Learned estimates of DFT results.

Crystal & Symmetry & System & Functional & Remark & Result \\
\hline
PtIn2 (110) [Fm-3m]/Te (10-10) [P3_121] stack, coincidence cell 2 & - & - & ML-r2SCAN+rVV10 with HSE06 band edges & this method failed a lab check & E_c − E_F at the interface 0.3 eV \\
Nb2LaCsO7 & Imma & - & ML-r2SCAN & - & ion-clamped dielectric constant (r²SCAN) 4.4 \\
crystalline HfAlC2/a-Al2O3 stack, interfacial oxygen 4.5 nm⁻² & - & - & ML-r2SCAN & a learned potential made the glass; this method failed a lab check & effective work function 3.8 eV \\
Ge0.26As0.07Te0.67 glass & - & - & an ML model of a learned potential & - & density ρ 5.3 g/cc \\
Ag2Ga10Sn & P4/m & - & ML-r2SCAN & - & electrical resistivity at 300 K 17 μΩ·cm \\
Na2Sb2O(AsO4)2 & P21/c & (110) surface & ML-r2SCAN & - & ionization potential (IP) 6.1 eV \\
monolayer TiS3 on Pd(110) & - & - & ML-r2SCAN+rVV10 & - & unrelaxed separation energy per unit area 1.8 J m-2 \\
amorphous W26Sb9Se65 & - & - & ML-r2SCAN with HSE06's shift & a learned potential made the glass; this method failed a lab check & predicted optical band gap E_g from the Tauc plot 1.7 eV \\
Ge0.29Sb0.13Te0.11Se0.47 glass & - & - & ML-r2SCAN+D3 & a learned potential made the glass & energy of formation -0.1 eV atom⁻¹ \\
a-Ga0.7Nb0.3O1.8/Ge interface & - & - & ML-r2SCAN with hybrid band edges & a learned potential made the glass; this method failed a lab check & conduction-band offset ΔE_c (Ga0.7Nb0.3O1.8 relative to Ge) 1.3 eV \\
Na4K2C18N24O3 & Imm2 & - & ML-r2SCAN & - & direction-averaged coefficient of linear thermal expansion (CLTE) at 300 K 29 10⁻⁶/K \\
Zn18Te5Pd19Rh18 & P-4m2 & - & ML-r2SCAN & - & bulk modulus B_0 172 GPa \\
MoTe2 (0001) [P6_3/mmc]/Nb3Pt (110) [Pm-3n] & - & - & ML-r2SCAN+rVV10 & this method failed a lab check & work of separation (WoS) 1.7 J m-2 \\
Ti0.81Zr0.19O2 glass & - & - & ML-r2SCAN+rVV10 & a learned potential made the glass & formation energy E_f -3.4 eV atom⁻¹ \\
BiAuPd2Ti2 & I-42d & - & ML-r2SCAN & - & conduction-band effective mass 1.2 m0 \\
Sr(HSeO3)2 & P-1 & - & ML-HSE06 & - & ε_∞ 2.8 \\
Ag4BeCaTeF6 & P-1 & - & ML-r2SCAN & - & conduction-band effective mass 0.4 m0 \\
Ga0.625Al0.375As/GaP0.0625As0.9375 interface on a (110) AlP0.375Sb0.625 substrate & - & - & ML-HSE06 with spin–orbit coupling & this method failed a lab check & band offset CBM(GaAs0.9375P0.0625) − CBM(Al0.375Ga0.625As) -0.3 eV \\
Al15Ti4Zn & P4/mmm & - & ML-r2SCAN & - & free-carrier plasma frequency 4.3 eV \\
amorphous Ge54Si31Nb15 oxynitride with 8% N & - & - & ML-r2SCAN+rVV10 & a learned potential made the glass & tensile modulus 58 GPa \\
ZnCu2Sc & F-43m & - & ML-r2SCAN & - & electrical resistivity at 300 K 21 μΩ·cm \\
Pm-3m LaZn(110) on Pnma GdGaO3(110) & - & - & ML-r2SCAN+rVV10 & this method failed a lab check & work of separation (WoS) 2.4 J m-2 \\
Co2Tl3F9 & C2/c & - & ML-r2SCAN+U & without LO-TO splitting & highest optical phonon frequency at Γ 559 cm-1 \\
GaNi3Mn & C2/c & - & ML-r2SCAN & - & shear modulus G 67 GPa \\